Machine-learning estimates, not calculations

When P6/mmm ZrB2(0001) on Fddd TiSi2(001) is calculated with ML-predicted r²SCAN+rVV10, the work of separation is 4.29 J/m².

We ran ML-predicted r²SCAN+rVV10 on a film of cubic SrMg(110) on hexagonal Ba₄Ta₂O₉(0001) (remark: this method failed a lab check: work of separation) and found that its work of separation is 0.93 J/m².

We ran ML-predicted r²SCAN+rVV10 on Ti(0001) on B-ended W2B(001) (CuAl2 structure) (remark: this method has passed no lab check, and failed one on pairs that react) and found that its work of separation is 5.71 J/m².

When a film of cubic Cu₃Au(111) on bcc Nb(111) is calculated with ML-predicted r²SCAN+rVV10, the work of separation is 3.27 J/m².

When a film of perovskite Ti₃AlN(110) on Pu2C3-type Y₂C₃(110) is calculated with ML-predicted r²SCAN+rVV10, the work of separation is 4.11 J/m².

We ran ML-predicted r²SCAN+rVV10 on P63/mmc Ti(10-10) on Fm-3m Li3Sb(100) (remark: this method failed a lab check: work of separation) and found that its work of separation is 1.91 J/m².

We ran ML-predicted r²SCAN+rVV10 on P63/mmc Ru(0001) on Pm-3m KMgH3(110) (remark: this method failed a lab check: work of separation) and found that its work of separation is 1.92 J/m².

When a film of hexagonal Hf(0001) on bcc K(111) is calculated with ML-predicted r²SCAN+rVV10, the work of separation is 0.97 J/m².

We ran ML-predicted r²SCAN+rVV10 on a film of tetragonal Cr₅B₃(101) on tetragonal ThOS(001) (remark: this method failed a lab check: work of separation) and found that its work of separation is 2.24 J/m².

When a film of cubic YPt₃(110) on rhombohedral Al₂O₃(0001) is calculated with ML-predicted r²SCAN+rVV10 (remark: this method failed a lab check: work of separation), the work of separation is 2.33 J/m².

When a film of orthorhombic antiperovskite Ba₃GeO(010) on grossite CaAl₄O₇(110) is calculated with ML-predicted r²SCAN+rVV10, the work of separation is 1.89 J/m².

We ran ML-predicted r²SCAN+rVV10 on a film of A15 Nb₃Te(111) on trigonal IrGe₄(0001) and found that its work of separation is 3.7 J/m².

We ran ML-predicted r²SCAN+rVV10 on Al(001) on an anatase-type TiO₂(001) substrate (remark: this method failed a lab check: a work of adhesion's change between two substrates) and found that its work of separation is 1.17 J/m².

We ran ML-predicted r²SCAN+rVV10 on a film of orthorhombic Fe₃Al₂Si₄(010) on tetragonal Sn(110) and found that its work of separation is 2.06 J/m².

When P63mc InN(10-10) on P42/ncm AuBr(001) is calculated with ML-predicted r²SCAN+rVV10, the work of separation is 0.36 J/m².

We ran ML-predicted r²SCAN+rVV10 on Pb(001) on WO3(−101) (monoclinic tungsten trioxide structure) (remark: this method failed a lab check: a work of adhesion's change between two substrates) and found that its work of separation is 0.61 J/m².

When a film of tetragonal MnIr(110) on orthorhombic Bi₂TeO₅(100) is calculated with ML-predicted r²SCAN+rVV10 (remark: this method failed a lab check: work of separation), the work of separation is 1.72 J/m².

When a film of hexagonal NbB₂(0001) on hexagonal PtSn(10-10) is calculated with ML-predicted r²SCAN+rVV10, the work of separation is 3.23 J/m².

We ran ML-predicted r²SCAN+rVV10 on a film of orthorhombic YGe(010) on cubic BaSnO₃(110) (remark: this method failed a lab check: work of separation) and found that its work of separation is 2.3 J/m².

We ran ML-predicted r²SCAN+rVV10 on CuPd(110) on a baddeleyite-type HfO₂(001) substrate (remark: this method failed a lab check: a work of adhesion's change between two substrates) and found that its work of separation is 1.4 J/m².

When a film of bcc Cs(100) on orthorhombic PtO₂(110) is calculated with ML-predicted r²SCAN+rVV10 (remark: this method failed a lab check: work of separation), the work of separation is 2.39 J/m².

We ran ML-predicted r²SCAN+rVV10 on a film of tetragonal TiGa₃(112) on cubic HfB₁₂(110) and found that its work of separation is 3.28 J/m².

We ran ML-predicted r²SCAN+rVV10 on a film of hexagonal ZnO(10-10) on tetragonal BaHI(001) and found that its work of separation is 0.38 J/m².

When a film of tetragonal Sn(100) on monoclinic CuAl(10-1) is calculated with ML-predicted r²SCAN+rVV10, the work of separation is 1.57 J/m².

We ran ML-predicted r²SCAN+rVV10 on I4/mcm Zr2Si(101) on Pmc21 AlInN2(010) [wurtzite (10-10)] (remark: this method failed a lab check: work of separation) and found that its work of separation is 2.97 J/m².

When a film of cubic Mg₃NF₃(100) on half-Heusler YPtSb(100) is calculated with ML-predicted r²SCAN+rVV10, the work of separation is 0.87 J/m².

When a film of orthorhombic PdGe(011) on trigonal BaMg₂Sb₂(10-11) is calculated with ML-predicted r²SCAN+rVV10 (remark: this method failed a lab check: work of separation), the work of separation is 1.04 J/m².

We ran ML-predicted r²SCAN+rVV10 on a film of hexagonal V₂AlC(10-10) on Td-TaIrTe₄(001) and found that its work of separation is 0.81 J/m².

When a film of cubic TiRu(100) on orthorhombic NiSi(111) is calculated with ML-predicted r²SCAN+rVV10, the work of separation is 4.6 J/m².

When a film of monoclinic TaTe₂(20-1) on L10 NbIr(101) is calculated with ML-predicted r²SCAN+rVV10, the work of separation is 1.51 J/m².

When a film of α-Pt₂Si(100) on γ′-Cu₃Al(100) is calculated with ML-predicted r²SCAN+rVV10, the work of separation is 3.05 J/m².

When a film of rhombohedral Y₂C(10-14) on 4H SiC(11-20) is calculated with ML-predicted r²SCAN+rVV10 (remark: this method failed a lab check: work of separation), the work of separation is 3.24 J/m².